| compound | symmetry | case | theory | remark | result |
|---|---|---|---|---|---|
| Hf | P6/mmm | dilute Zn solute | ML-r²SCAN | - | dissolution energy from the elemental solute 0.07 eV |
| β-In0.25Ga1.75O3/β-AlIn0.25Ga0.75O3 on β-Al0.25Ga1.75O3(010) | - | - | an ML model of a dielectric-dependent hybrid + SOC | this method failed a lab check | electron barrier from β-In0.25Ga1.75O3 into β-AlIn0.25Ga0.75O3 0.87 eV |
| Si0.96875Sn0.03125/Si0.71875Ge0.28125 heterojunction, coherently strained to (001)-oriented Si | - | - | ML-HSE06 + SOC | this method failed a lab check | hole barrier from Si0.96875Sn0.03125 into Si0.71875Ge0.28125 -0.16 eV |
| HfAl3 on a CdZnTe2(001) substrate | - | - | ML-r²SCAN | - | interface energy 0.92 J/m2 |
| K0.5Na0.5Ta0.5Nb0.5O3/Ca0.5Pb0.5Hf0.5Ge0.5O3 heterojunction, coherently strained to (001)-oriented SrTiO3 | - | - | an ML model of a dielectric-dependent hybrid + SOC | this method failed a lab check | hole barrier from K0.5Na0.5Ta0.5Nb0.5O3 into Ca0.5Pb0.5Hf0.5Ge0.5O3 -1.22 eV |
| a-As31S69 | - | - | ML-r2SCAN+D3 | a learned potential made the glass | formation energy E_f -0.02 eV per atom |
| Zn3Cu2Ni2Ge | Pmmn | - | ML-r²SCAN | - | resistivity ρ at 300 K 9.9 μΩ-cm |
| Zn0.375Mg0.625Te/Zn0.5Cd0.3125Mg0.1875Te on ZnTe(001) | - | - | ML-HSE06 + SOC | this method failed a lab check | hole barrier from Zn0.375Mg0.625Te into Zn0.5Cd0.3125Mg0.1875Te -0.33 eV |
| (001)-oriented TiBa2S4 surface | Pnma | from the bulk band edges | ML-r2SCAN+rVV10 | - | E_vac − E_VBM 4.79 eV |
| GaCdAgS3 | Cc | - | ML-r2SCANh | - | εs 8.8 |
| a-Al0.4Ga0.29Sn0.18Si0.13O1.655 | - | - | ML-r2SCAN+rVV10 | a learned potential made the glass | material density 4.38 g/cm^3 |
| ZrMgNd2O6 | P21/c | at 300 K | ML-r²SCAN | - | isotopically pure lattice thermal conductivity 4.1 W/(m·K) |
| Pm-3m RuAl(100) on Fm-3m Rh(111) | - | - | ML-r2SCAN+rVV10 | this method failed a lab check | work of interfacial separation 5.40 J/m2 |
| Cd16Hg16O31S | Cm | - | ML-r²SCAN | - | estimated band-gap energy 0.83 eV |
| Al(001) on YF3(001) (β-YF3 structure) | - | - | ML-r2SCAN+rVV10 with HSE06 band edges | - | n-SBH 3.52 eV |
| β-Co(100)/BAs(110) interface | - | - | ML-r2SCAN+rVV10 | this method failed a lab check | work of interfacial separation 2.53 J/m2 |